These calculated values have been blurred a little, so none is exact

1. hafnon, HfSiO4, nearest-neighbor pair of Ti substituting for Hf and a N atom occupying an O site: approximate HSE06 thermodynamic charge transition level (-2/-3) from the valence band 7.46 eV
2. ferroelectric orthorhombic HfO2, Ta occupying one Hf site next to the H interstitial: approximate HSE06 transition level above valence band (-2/-3) 5.53 eV